Surrogate-model predictions

Q: What does surrogate HSE06 give for Si on O's site next to Zr on Al's site in alpha-Al2O3 [R-3c]?
A: The binding energy (positive if they attract) (Si_O(+6) + Zr_Al(+1) → Si_O–Zr_Al(+7)) is -2.02 eV.

Q: What does surrogate HSE06 give for a nearest-neighbor pair of Y in place of one B atom and B in place of one N atom in h-BN (remark: shallow levels aren't counted)?
A: The energy of the -1/-2 transition below the conduction band bottom is 1.05 eV.

Q: What does estimated HSE06 give for interstitial Co next to interstitial F in 4H-SiC [P63mc]?
A: The defect-pair binding energy for Co_i(+2) + F_i(-1) → Co_i–F_i(+1) is 1.53 eV.

Q: What does ML-predicted HSE06 give for Te on the O sublattice with Sr occupying one Hf site as its nearest neighbour in HfO2 [Pca21]?
A: The binding energy (positive if they attract) (Fermi level at mid-gap) is 0.53 eV.

Task: estimate the surrogate HSE06 result for a complex of the N-on-O substitution and one N atom in an interstitial position at nearest-neighbour separation in monoclinic ZrO2 [P21/c] (remark: shallow levels aren't counted).
Answer: +4/+2 thermodynamic level (from VBM) 1.35 eV

Task: estimate the surrogate r2SCAN result for S migration by the interstitial mechanism in InP [F-43m] (zinc-blende, charge -2).
Answer: migration energy 1.13 eV

Q: What does surrogate HSE06 give for the N_O-Na_Zr pair in zircon, ZrSiO4?
A: The defect-pair binding energy for N_O(0) + Na_Zr(-2) → N_O–Na_Zr(-2) is 1.28 eV.

Task: estimate the estimated HSE06 result for the Pt_Si-N_i complex in diamond cubic Si [Fd-3m] (remark: shallow levels aren't counted).
Answer: +1/0 ionization level above the VBM 0.34 eV

Q: What does estimated HSE06 give for a vacancy on the oxygen site next to a titanium atom at an interstitial site in anatase (TiO2)?
A: The binding energy evaluated at mid-gap is -0.64 eV.

Task: estimate the surrogate HSE06 result for one Mn atom in an interstitial position immediately neighbouring Se occupying one O site in rhombohedral LaAlO3 [R-3c].
Answer: charge-conserving binding energy for Se_O(+1) + Mn_i(+3) → Se_O–Mn_i(+4) 0.36 eV

Q: What does ML-HSE06 give for an Al atom occupying an Y site next to an extra, interstitial Na atom in cubic Y2O3?
A: The binding energy (positive if they attract) (Fermi level at the conduction band's bottom) is 0.64 eV.

Q: What does ML-estimated HSE06 give for a complex of aluminum in place of one molybdenum atom and a Sr_Mo substitution in 2H-MoS2?
A: The binding energy associated with Al_Mo(-1) + Sr_Mo(0) + h⁺ → Al_Mo–Sr_Mo(0) is 1.35 eV.

Q: What does ML-HSE06 give for a single N atom replacing O immediately neighbouring a single Ta atom replacing Zr in HfZrO4 [Pc] (an ordered alloy)?
A: The stabilization energy of the pair in N_O(-1) + Ta_Zr(0) → N_O–Ta_Zr(-1) is 0.16 eV.

Task: estimate the ML-HSE06 result for the nearest-neighbour pair of C at a site normally held by Zn and the Ni interstitial in wurtzite ZnO [P63mc].
Answer: charge-conserving binding energy for C_Zn(+2) + Ni_i(+1) → C_Zn–Ni_i(+3) -0.16 eV

Task: estimate the ML-estimated HSE06 result for C substituting for Al paired with a C atom occupying a N site in wurtzite AlN [P63mc] (remark: shallow levels aren't counted).
Answer: transition level above valence band (0/-2) 4.6 eV

Q: What does ML-HSE06 give for a nearest-neighbor pair of an extra, interstitial cobalt atom and substitutional aluminum on the germanium sublattice in quartz-type GeO2?
A: The association energy for Al_Ge(0) + Co_i(+2) → Al_Ge–Co_i(+2) is 0.85 eV.